cubic W [Pm3̄n, No. 223], dilute solid solution of tantalum; ML-r2SCAN; solution energy referenced to the solute's elemental chemical potential: -0.1 eV
tetragonal Sc₅FeMg₄ [P4/mmm, No. 123]; ML-r2SCAN; plasma frequency ωp: 3.4 eV
GeO₂(101̄0) [P3₁21] deposited on FeSn₂(101) [I4/mcm]; ML-r²SCAN+rVV10 (remark: this method failed a lab check); ideal work of separation: 1.8 J/m^2
amorphous Hf₂₄In₁₇S₅₂Se₇; ML-r²SCAN+rVV10 (remark: a learned potential made the glass); density ρ: 6.7 g cm⁻³
orthorhombic S₄Se₉ [Pca2₁, No. 29]; ML-r2SCAN; ε∞ (r2SCAN): 5.7
CsTl2YF6 [R-3]; ML-r2SCAN; electron band mass: 0.7 m_0
tetragonal Sr₂Rh₄ZnAs₃ [P4̄m2, No. 115]; ML-r2SCAN; shear modulus: 42 GPa
Na(110) [Im3̄m] deposited on Cu₂CdSiTe₄(110) [I4̄2m]; ML-r²SCAN+rVV10 (remark: this method failed a lab check); ideal work of separation: 1.0 J/m^2